At the ML-r²SCAN level, Li10VPO10 in I4122 shows a static dielectric constant ε0 of 8.9.
According to ML-r²SCAN, Al13.6Zr10.9Nb9.5O66 glass (remark: a learned potential made the glass) has a static relative permittivity εr of 17.4.
According to ML-r2SCAN+rVV10, Cs5AgO2Se in P4/mmm, tetragonal has an effective mass of electrons of 0.83 m_e.
At the ML-r2SCAN+U level, the (100) face of CrPNbO6 in P4_2nm, tetragonal (from the bulk band edges) shows an ionization potential of 6.72 eV.
At the ML-HSE06 level, a substitutional S impurity at the O site in zinc silicate (Zn2SiO4) in I-42d, tetragonal (remark: further charges may be stable) shows an E(+/0) - E_VBM of 1.20 eV.
At the ML-r2SCAN, with HSE06's ε∞ level, CaFeOP in Pnma, orthorhombic shows a static dielectric constant ε0 of 16.0.
According to ML-r2SCAN with HSE06 band edges, a Ge-on-Fe antisite defect in Fe2Ge2O7 in P2_1/c, monoclinic (in the growth that favours it most) (remark: further charges may be stable) has a formation energy (EF = Eg/2) of 0.50 eV.
At the ML-r²SCAN level, BaLaCa6 in P-6m2 shows an estimated band gap of 0.00 eV.
At the ML-PBEsol level, Ca2NiIrSn2 in Ibam shows a formation energy from the elements of -0.51 eV/atom.
At the ML-PBEsol level, LiSc2Ga4Al in P4/mmm, tetragonal shows a shear modulus of elasticity of 51 GPa.
At the ML-r²SCAN level, the (10-12) face of Hf3Th2Sc17B44 in P6_3/mcm, hexagonal shows an electron work function of 3.70 eV.
At the ML-HSE06 level, Pt3ScO6 in R32, rhombohedral shows an estimated band gap of 0.06 eV.
According to ML-r2SCAN+rVV10, UPBr10 in P-1 has an estimated band gap of 1.36 eV.
According to ML-r2SCAN+rVV10 with HSE06 band edges, 1L MoTe2 on a NbSe2 electrode (remark: this method failed a lab check) has an Ec − EF at the interface of 1.37 eV.
According to ML-r2SCAN+rVV10 with HSE06 band edges, hexagonal Zr(0001) on an orthorhombic GdAlO3(110) substrate (remark: this method failed a lab check; 4f levels left out) has an Ec − EF at the interface of 2.44 eV.
At the ML-r²SCAN level, a Ta2Ni/ZnS(110) Schottky junction shows an interface energy E_int of 0.81 J/m2.